Estimates only: a machine-learned model predicted what each named method would give, and no value below is a calculation or measurement. Some random noise has been added.

If estimated r2SCAN is used for the Ag(001)/CuAl2-type Ta2B(101) boundary decorated with 11.5 atoms/nm² of N (remark: not checked against measurements), the resulting relaxed adhesion energy (work per area to split the interface, minimized over which surface keeps the impurity) is 0.89 J/m².
Going by estimated r2SCAN, the work of separation (relaxed, with the impurity staying on whichever surface gives the lower energy) for the In(101)/ZrC(001) (rock salt structure) junction incorporating 11.8 F atoms per square nanometre (remark: not checked against measurements) should be about 1.04 J/m².
When Sb(0001) on MoO2(010) (tugarinovite structure) with F at a dose of 5.6e14 cm^-2 where the two meet (remark: not checked against measurements) is treated with estimated r2SCAN, the relaxed adhesion energy (work per area to split the interface, minimized over which surface keeps the impurity) is about 0.1 J/m2.
[estimated r2SCAN] The relaxed interfacial work of separation for the interface between Cu(111) and YB6(111) (calcium hexaboride structure) containing N at an areal density of 4.6 nm^-2 (remark: not checked against measurements) is 1.5 J/m2.
Modelling the Pd(001)/SnO2(101) (rutile structure) interface after the addition of B at a coverage of 0.55 ML (remark: not checked against measurements) with estimated r2SCAN, one finds that the work of separation (relaxed, with the impurity staying on whichever surface gives the lower energy) is 1.6 J/m2.
Estimated r2SCAN puts the relaxed separation work for the RuAl(110)/baddeleyite-type HfO2(111) junction incorporating 8.2 atoms/nm² of H (remark: not checked against measurements) at 0.7 J/m².
Next is CuAu(101) on Nb2C(01-11) (anti-CdI2 structure) with 1.9e14 atoms/cm² of B where the two meet (remark: this method has passed no lab check, and failed one on pairs that react), where estimated r2SCAN+rVV10 puts the separation energy per unit area (after relaxation, impurity kept on the side that minimizes the energy) at 3.2 J/m2.
With exchange and correlation described by estimated r2SCAN, the relaxed interfacial work of separation for VSi-ended A15-type V3Si(001) coated with Cr(110), with 6.1 atoms of P per square nanometre at the boundary (remark: not checked against measurements) is 3.4 J/m².
